ML-r2SCAN+rVV10 with HSE06 band edges predicts that the fcc Th(100)/cubic Mg$_2$Ge(110) interface, lattice match 2 (remark: this method failed a lab check) has an electron injection barrier of 0.1 eV.

ML-r2SCAN+rVV10 with HSE06 band edges predicts that Pm-3m TiIr3(110) on R-3m GaGeTe(0001) (remark: this method failed a lab check) has an electron injection barrier of 0.5 eV.

ML-r2SCAN+rVV10 with HSE06 band edges gives the cubic ScAs(100)/rhombohedral GeSb$_2$Te$_4$(0001) interface (remark: this method failed a lab check) an electron injection barrier of -0.1 eV.

ML-r2SCAN+rVV10 with HSE06 band edges predicts that the bcc Ta(110)/cubic CsH(100) interface (remark: this method failed a lab check) has an electron injection barrier of 0.3 eV.

ML-r2SCAN+rVV10 with HSE06 band edges predicts that the cubic AuZn(100)/cubic GaSb(110) interface (remark: this method failed a lab check) has an electron injection barrier of 0.6 eV.

ML-r2SCAN+rVV10 with HSE06 band edges gives the bcc Nb(100)/monoclinic HfS$_3$(001) interface (remark: this method failed a lab check) an electron injection barrier of 0.0 eV.

ML-r2SCAN+rVV10 with HSE06 band edges gives the orthorhombic Pd$_3$S(001)/tetragonal HgCdTe$_2$(112) [zincblende (110)] interface (remark: this method failed a lab check) an electron injection barrier of -0.1 eV.

ML-r2SCAN+rVV10 with HSE06 band edges gives the orthorhombic Cr$_3$C$_2$(001)/CaFe2O4-type SrY$_2$O$_4$(100) interface (remark: this method failed a lab check) an electron injection barrier of 2.0 eV.